- Ga6Co2Re2Ni5 [P3]: ML-r²SCAN shear modulus 77 GPa
- monoclinic Tc₂Sc₂N₃ [C2/m, No. 12]: ML-GGA-PBEsol shear modulus 126 GPa
- orthorhombic HfLaB₄ [Amm2, No. 38]: ML-GGA-PBEsol shear modulus 152 GPa
- BaGeIr2Pd3 [Cmmm]: ML-r²SCAN+D4 shear modulus 52 GPa
- monoclinic CoMn₃Sc₂₀ [Cc, No. 9]: ML-r²SCAN shear modulus 28.9 GPa
- triclinic MoMn₂MgO₆ [P1, No. 1]: ML-r²SCAN+U shear modulus 61 GPa
- orthorhombic In₃F₇ [Cmce, No. 64]: ML-r²SCAN+rVV10 shear modulus 23.4 GPa
- orthorhombic ZnEu [Pnma, No. 62]: ML-r²SCAN shear modulus 13.4 GPa
- hexagonal AgY₃GeS₇ [P6₃, No. 173]: ML-r²SCAN shear modulus 32.7 GPa
- Nb3SIBr3Cl3 [P3m1]: ML-r²SCAN+rVV10 shear modulus 17.7 GPa
- Ra4SrFeOs2O12 [C2/m]: ML-r²SCAN+U shear modulus 53 GPa
- orthorhombic Cr₄ZrHf₂Si₄ [Immm, No. 71]: ML-r²SCAN shear modulus 102 GPa